At the ML-r²SCAN+rVV10 with HSE06 band edges level, a Co atom occupying a Cd lattice site (Co_Cd) in tetragonal Mg2Cd3Se5 (I-4m2) (at the defect's most favorable μ limit) (remark: further charges may be stable) shows a formation energy with Fermi level in mid gap of 0.21 eV.

At the ML-r2SCAN level, the (001) surface of Rb5Al3F14 (P4/mnc) shows an ionization potential of 6.47 eV.

According to ML-r2SCAN, triclinic PtSi3As2 (P1) has a static dielectric constant of 20.4.

According to ML-r²SCAN and r²SCAN+rVV10, orthorhombic SiBAs (Imm2) has a static dielectric constant of 11.3.

At the ML-r²SCAN on a learned potential's paths level, Ga_i migration in cubic PdPtAgGa (F-43m) (path: the easiest) shows a migration barrier of 0.52 eV.

According to ML-r2SCAN, monoclinic CsGd(CO3)2 (C2/c) has an electronic permittivity of 2.79.

At the ML-r2SCAN level, the (10-1) monoclinic Zr3ZnIn3 surface (C2/m) shows a surface energy of 1.31 J/m².

According to ML-r²SCAN+rVV10, ML arsenene/titanium(10-11) has a unrelaxed work of separation of 5.30 J/m².

According to ML-RPBE, the (010) orthorhombic FeMg5 surface (Cmmm) has an adsorption energy of H by RPBE of -0.06 eV.

According to ML-r2SCAN, orthorhombic FeOF (Pnma) (remark: without LO-TO splitting) has a highest zone-center phonon frequency of 746 cm⁻¹.

At the ML-r²SCAN+rVV10 with HSE06 band edges level, P6422 TaSi2(0001) on I-42d AgInSe2(101) (remark: this method failed a lab check) shows an electron barrier of -0.07 eV.

According to ML-DD-RSH-CAM, an O vacancy (V_O) in monoclinic Ac2Sc2RuO10 (C2/m) (remark: further charges may be stable) has a transition level above valence band (0/-1) of 1.95 eV.

At the ML-PBEsol level, triclinic La5Sc5In2N16 (P-1) shows a bulk modulus of 131 GPa.

At the ML-r2SCAN level, BaPb2MnF8 (Pmmm) shows a formation energy of -3.04 eV per atom.

According to ML-r²SCAN+rVV10, ML gallium selenide/nickel(110) has a unrelaxed work of separation of 1.13 J/m².

According to ML-r²SCAN with HSE06 band edges, Si on P's site in TiP2O7 (C2/c) (remark: further charges may be stable) has a transition level above valence band (+1/0) of 0.51 eV.